Rough figures, taken from calculations and perturbed at random

According to approximate HSE, a defect pair of interstitial oxygen and interstitial hydrogen in beta-N4Si3 has a binding energy (positive if they attract) (between neutral defects) of 3.11 eV.